Machine-learning estimates, not calculations

baddeleyite-type HfO2, Sn replacing Hf paired with a Cr interstitial by ML-predicted HSE06 → Eb (> 0 is attractive) for (Sn_{Hf}-Cr_{i})′′′ formed from Sn_{Hf}′′ + Cr_{i}′ 0.04 eV
4H-SiC (space group P63mc), Mg on Si's site next to interstitial N by surrogate HSE06 → Eb (> 0 is attractive) for (Mg_{Si}-N_{i})′ formed from Mg_{Si}′ + N_{i}^× 1.82 eV
wurtzite GaN (space group P63mc), Ca replacing Ga paired with Na replacing Ga by surrogate HSE06 → Eb (> 0 is attractive) for (Ca_{Ga}-Na_{Ga})′′′ formed from Ca_{Ga}′ + Na_{Ga}′′ -0.97 eV
BN (space group P63/mmc), I migration by the interstitial mechanism, hexagonal, charge +1 by surrogate r2SCAN → migration barrier 0.19 eV